Learned estimates of DFT results for materials that may not exist (not calculations).

Fe(110) deposited on BaO(110); ML-r2SCAN+rVV10 (remark: this method failed a lab check); reversible work per unit area to separate the interface into two free surfaces 1.53 J/m²
ZrNb6InAgTe14 [#160]; ML-HSE06 hybrid DFT; estimated Eg 0.11 eV
tantalum cobalt silicide (TaCoSi2) [#63], (131) face; ML-r2SCAN meta-GGA; work function Φ 4.59 eV
sodium ruthenium sulfide (Na2RuS4) [#189], (10-10) face, from the bulk band edges; ML-r2SCAN meta-GGA; ionisation energy 4.69 eV
sodalite-type Ca4Al6O13(100) covered by monoclinic Ta2O5(110); ML-r2SCAN+rVV10 (remark: this method failed a lab check); work per unit area to separate the interface into two free surfaces 1.66 J/m²
IrNi gate on a-Al2O3; ML-r2SCAN meta-GGA (remark: a learned potential made the glass; this method failed a lab check); effective work function (EWF) 4.65 eV
La0.62Te0.38O1.69 glass; ML-r2SCAN meta-GGA (remark: a learned potential made the glass); estimated band gap including tail states 3.06 eV
cadmium scandium tungsten oxide (Cd2ScWO6) [#139]; ML-r2SCAN+U; mh* 3.9 m_0
Cs5Ti4O6F9 [#164]; ML-HSE06 hybrid DFT; estimated Eg 4.40 eV
ordered Ge0.5Si0.5S2 [#82], Br_S defect; ML-r2SCAN with HSE06 band edges (remark: further charges may be stable); transition level ε(+/0) measured from the VBM 2.17 eV
stack of two TiNbTe4 monolayers; ML-r2SCAN+rVV10 (remark: this method failed a lab check); energy per unit area required to separate the layers 0.371 J/m²
molybdenum carbide (Mo2C) [#162], Mo vacancy (V_Mo) diffusion, path: the easiest; ML-r2SCAN on a learned potential's paths; migration energy ΔEm 2.46 eV